Learned estimates of DFT results for materials that may not exist:

formula  symmetry  system  method  remark  (+/0) donor level above the valence band [eV]
tin oxide (SnO2)  P4_2/mnm, No. 136  N dopant on an O site (N_O)  ML-DD-RSH-CAM  further charges may be stable  1.44
zinc platinum fluoride (ZnPtF6)  R-3, No. 148  Co dopant on a Zn site (Co_Zn)  ML-r²SCAN with HSE06 band edges  further charges may be stable  1.25
Ag₃Cu₃P₂S₈  P1  Ho-for-Ag substitution  ML-r²SCAN with HSE06 band edges  further charges may be stable; 4f levels left out  1.26
Ga2Se2Te  I4_1md, No. 109  Br dopant on a Te site (Br_Te)  ML-HSE  further charges may be stable  1.61